# ML estimates for known or invented materials (not simulated directly)

P6/mmm ZrB2(0001) on F-43m SiGe(110) was studied in ML-r²SCAN+rVV10 (remark: this method failed a lab check), where its work of separation equals 3.96 J/m².
tetragonal PbTiO3(100) on top of cubic Al(100) was studied in ML-r²SCAN+rVV10 (remark: this method failed a lab check), where its work of separation equals 1.49 J/m².
P63/mmc Zr2InN(0001) on I-42d CuAlTe2(110), fit 2 was studied in ML-r²SCAN+rVV10 (remark: this method failed a lab check), where its work of separation equals 2.38 J/m².
Fddd RuAl2(101) on Pm-3m NbRh3(100) was studied in ML-r²SCAN+rVV10 (remark: this method failed a lab check), where its work of separation equals 4.54 J/m².
I4/mmm Bi2O2Te(103) on F-43m CdS(100) was studied in ML-r²SCAN+rVV10 (remark: this method failed a lab check), where its work of separation equals 0.73 J/m².
monoclinic HgCdO2(11-1) on top of rhombohedral Sb2Te3(0001) was studied in ML-r²SCAN+rVV10 (remark: this method failed a lab check), where its work of separation equals 0.40 J/m².
I41/amd HfSiO4(100) on I-42d CuGaS2(101), fit 2 was studied in ML-r²SCAN+rVV10 (remark: this method failed a lab check), where its work of separation equals 0.64 J/m².
Within ML-r²SCAN+rVV10, cubic TmMg(110) on top of cubic InSb(100) (remark: this method failed a lab check) is found to have a work of separation of 1.88 J/m².
trigonal ZrS2(0001) on top of cubic Ge(111) was studied in ML-r²SCAN+rVV10 (remark: this method failed a lab check), where its work of separation equals 0.77 J/m².
Within ML-r²SCAN+rVV10, orthorhombic CuSe2(101) on top of hexagonal CaP(10-10) (remark: this method failed a lab check) is found to have a work of separation of 1.54 J/m².
Within ML-r²SCAN+rVV10, cubic PbF2(110) on top of cubic Al(111) (remark: this method failed a lab check) is found to have a work of separation of 0.96 J/m².
I-42d MgGeP2(100) on Fm-3m Li2Te(110), fit 2 was studied in ML-r²SCAN+rVV10 (remark: this method failed a lab check), where its work of separation equals 0.66 J/m².
Within ML-r²SCAN+rVV10, cubic ThRh3(100) on top of tetragonal BaNb4O6(001) (remark: this method failed a lab check) is found to have a work of separation of 2.76 J/m².
Within ML-r²SCAN+rVV10, Fm-3m Li2Se(111) on Pnma CaSnO3(100) (remark: this method failed a lab check) is found to have a work of separation of 0.79 J/m².
hexagonal Mg3BN3(10-12) on top of hexagonal WSe2(0001) was studied in ML-r²SCAN+rVV10 (remark: this method failed a lab check), where its work of separation equals 0.52 J/m².
Within ML-r²SCAN+rVV10, tetragonal WO3(001) on top of cubic CdS(110) (remark: this method failed a lab check) is found to have a work of separation of 0.34 J/m².
Within ML-r²SCAN+rVV10, monoclinic Ni3Sn4(001) on top of cubic CaS(100), fit 2 (remark: this method failed a lab check) is found to have a work of separation of 0.68 J/m².
Within ML-r²SCAN+rVV10, Fm-3m Al(111) on P42/mnm CoF2(100) (remark: this method failed a lab check) is found to have a work of separation of 1.03 J/m².
Within ML-r²SCAN+rVV10, trigonal MgAl2C2(0001) on top of orthorhombic K2SO4(100) (remark: this method failed a lab check) is found to have a work of separation of 0.33 J/m².
tetragonal Ti3Ge(101) on top of cubic LiZn(111) was studied in ML-r²SCAN+rVV10 (remark: this method failed a lab check), where its work of separation equals 2.15 J/m².
Within ML-r²SCAN+rVV10, orthorhombic BaTiO3(100) on top of tetragonal In(101) (remark: this method failed a lab check) is found to have a work of separation of 0.87 J/m².
cubic PbSe(100) on top of trigonal GeO2(10-10) was studied in ML-r²SCAN+rVV10 (remark: this method failed a lab check), where its work of separation equals 1.20 J/m².
Fm-3m Rb2Se(110) on P63/mmc BN(0001) was studied in ML-r²SCAN+rVV10 (remark: this method failed a lab check), where its work of separation equals 0.26 J/m².
monoclinic Ni3Sn4(001) on top of rhombohedral PtCoO2(0001) was studied in ML-r²SCAN+rVV10 (remark: this method failed a lab check), where its work of separation equals 4.56 J/m².
P63/mmc Be(0001) on Im-3m Fe(110) was studied in ML-r²SCAN+rVV10 (remark: this method failed a lab check), where its work of separation equals 4.40 J/m².
Fm-3m Rh(111) on R-3 SbI3(0001) was studied in ML-r²SCAN+rVV10 (remark: this method failed a lab check), where its work of separation equals 1.14 J/m².
Within ML-r²SCAN+rVV10, monoclinic HfZrO4(10-2) [ferroelectric hafnia (210)] on top of trigonal TiS2(0001) (remark: this method failed a lab check) is found to have a work of separation of 0.46 J/m².
cubic ZnS(110) on top of tetragonal La2O2Te(102), fit 2 was studied in ML-r²SCAN+rVV10 (remark: this method failed a lab check), where its work of separation equals 0.53 J/m².
Within ML-r²SCAN+rVV10, P4/nmm AgLaOS(001) on R-3m RbErS2(0001) (remark: this method failed a lab check) is found to have a work of separation of 0.82 J/m².
Within ML-r²SCAN+rVV10, orthorhombic CaPtO3(110) on top of cubic BN(110), fit 2 (remark: this method failed a lab check) is found to have a work of separation of 1.99 J/m².
Within ML-r²SCAN+rVV10, tetragonal Ti5Si4(100) on top of cubic Bi4Si3O12(100) (remark: this method failed a lab check) is found to have a work of separation of 2.57 J/m².
Pc Ag2ZnSiO4(010) on 4H SiC(11-20) was studied in ML-r²SCAN+rVV10 (remark: this method failed a lab check), where its work of separation equals 2.62 J/m².